A machine-learned model estimated all of the following values to approximate the stated functional; they are not calculations or measurements. Some random noise has been added.

Next is the CuPd(110)/WO3(010) (monoclinic tungsten trioxide structure) boundary decorated with S at a dose of 1.2e15 cm^-2 (remark: this method failed a lab check: a work of adhesion's change between two substrates), where estimated r2SCAN+rVV10 puts the relaxed adhesion energy (work per area to split the interface, minimized over which surface keeps the impurity) at 0.30 J/m².
The estimated r2SCAN result for the relaxed film-substrate work of separation of a film of Cu(001) on C40-type TaSi2(0001) with Mn at 10.2 atoms per nm² at the interface (remark: not checked against measurements) is 3.53 J/m2.
For reference, the estimated r2SCAN+rVV10 relaxed work of separation (cost per unit area of detaching the film, with the impurity on the more favourable face) for the Tl(0001)/TaN(110) (rock salt structure) stack with S at 1/2 monolayer coverage between the layers (remark: this method has passed no lab check, and failed one on pairs that react) is 1.0 J/m².
Checked the estimated HSE06 incremental interstitial binding energy for the Ni_i defect trapped by a vacant site bordered by two Sn in substitutional positions in Ge (remark: all defects neutral) and got 2.47 eV.
Property: total association energy (energy released when the vacancy and all dopants come together, all species neutral); system: a single MgP3V defect in germanium; estimated HSE06 value: 6.00 eV.
Result for F at an interstitial site at the SiGe(001) face beneath a layer of amorphous ScTaO4 (remark: an idealized interface; a learned potential made the glass), estimated r2SCAN level, interface segregation energy (referenced to the dopant inside the semiconductor, negative if the best interface site attracts it): -1.42 eV.
With the estimated r2SCAN+rVV10 functional, the relaxed separation work (lower of the values for leaving the impurity on the film or on the substrate) for the Ta(110)-on-TiO2-ended cubic perovskite-type SrTiO3(001) interface carrying O at 0.90 monolayer coverage (remark: this method failed a lab check: a work of adhesion's change between two substrates) works out to about 1.4 J/m2.
In the estimated HSE06 description of one Ag atom in an interstitial position and Mg occupying one Ge site on neighbouring sites in germanium, the binding energy (neutral pair relative to its separate neutral parts, positive if bound) is about 2.0 eV.
With the estimated HSE06 functional, the pair dissociation energy (energy needed to split the neutral pair into isolated neutral defects) for GaN (P63mc) with one B atom in an interstitial position sitting right next to one Mn atom in an interstitial position works out to about 1.58 eV.
For the defect-defect binding energy of rhombohedral LaAlO3 containing Zr at an interstitial site and the H_i defect as nearest neighbours (remark: all defects neutral), estimated HSE06 yields 2.14 eV.
Note that the estimated HSE06 neutral-pair binding energy (positive when the pair is more stable than its separate neutral parts) for interstitial Pd trapped at a vacancy on the Ge sublattice in SiGe, ordered as zinc blende (the real alloy is random) is 3.19 eV.
The estimated r2SCAN+rVV10 prediction for the film-substrate work of separation (including relaxation, with the impurity remaining on the surface where it is more stable) of In(101)/Al-ended 211 MAX-type V2AlC(0001) with 7.7e14 atoms/cm² of Cl between film and substrate (remark: this method has passed no lab check, and failed one on pairs that react) is about 0.6 J/m2.
With estimated HSE06, the pair dissociation energy (energy needed to split the neutral pair into isolated neutral defects) for B at a site normally held by Y as a nearest neighbour of an extra Ag atom between lattice sites in bixbyite Y2O3 is about 2.57 eV.
For a complex of Cl occupying one S site and Fe on the Mo sublattice at nearest-neighbour separation in monolayer MoS2, the estimated HSE06 neutral binding energy (referenced to the two isolated neutral defects, positive if pairing is favoured) is 2.4 eV.
If estimated r2SCAN is used for the Rh(111)/SrHfO3(001) (orthorhombic perovskite structure) boundary decorated with 1/2 ML of S (remark: not checked against measurements), the resulting work of separation (relaxed, with the impurity staying on whichever surface gives the lower energy) is about 0.14 J/m².
When the Na_Si substitutional defect next to an empty O lattice site in SiO2 (P3221) is treated with estimated HSE06, the binding energy (energy released when two neutral defects form a neutral pair) is 7.3 eV.
For the N_Ge substitutional defect paired with substitutional Hf at nearest-neighbour distance in Ge, we find the estimated HSE06 binding energy (cost of moving the two defects far apart, all species neutral) to be about 2.6 eV.
Estimated HSE06 | the vacancy-centred SnV cluster in Ge (Fd-3m) after capturing one Nb atom in an interstitial position | interstitial binding energy (relative to the existing neutral cluster and a distant neutral interstitial, positive if bound) | 2.3 eV
